Learned estimates of DFT results for materials that may not exist (not simulated directly):

ML-r²SCAN+rVV10 run on Rb3Se2S (#71) finished: E_coh per atom = 2.85 eV atom⁻¹
ML-r2SCAN meta-GGA run on Ti13Al3P20 (#47) finished: E_coh per atom = 4.90 eV atom⁻¹
ML-r2SCAN meta-GGA run on Ca3YAu8 (R3m) finished: E_coh per atom = 3.90 eV atom⁻¹
ML-r²SCAN+rVV10 run on CoTaSe4 (R-3m) finished: E_coh per atom = 4.69 eV atom⁻¹
ML-r2SCAN meta-GGA run on Ba5Au4 (#14) finished: E_coh per atom = 3.38 eV atom⁻¹
ML-r²SCAN+rVV10 run on PuI2Cl6 (#15) finished: E_coh per atom = 2.86 eV atom⁻¹
ML-r2SCAN meta-GGA run on TcSi3 (#62) finished: E_coh per atom = 5.27 eV atom⁻¹
ML-r²SCAN+rVV10 run on Ta2S5 (#71) finished: E_coh per atom = 5.57 eV atom⁻¹
ML-r2SCAN meta-GGA run on La2AgAu3Ca4 (#115) finished: E_coh per atom = 3.51 eV atom⁻¹
ML-r2SCAN meta-GGA run on La5Rh3 (P-1) finished: E_coh per atom = 5.16 eV atom⁻¹
ML-r2SCAN meta-GGA run on Sr3Pd4Au4 (I-43m) finished: E_coh per atom = 3.85 eV atom⁻¹
ML-r2SCAN meta-GGA run on Ti6Au2ON (#225) finished: E_coh per atom = 5.55 eV atom⁻¹
ML-r²SCAN+rVV10 run on Ca3Cd2Se5 (#119) finished: E_coh per atom = 3.73 eV atom⁻¹
ML-r2SCAN meta-GGA run on TaIn2Re2Ni4Pd9 (#59) finished: E_coh per atom = 4.88 eV atom⁻¹
ML-r²SCAN+rVV10 run on Sb2As6Se3S9 (#107) finished: E_coh per atom = 3.12 eV atom⁻¹
ML-r2SCAN meta-GGA run on Y3CrTm3Ge2 (P-62m) finished: E_coh per atom = 4.56 eV atom⁻¹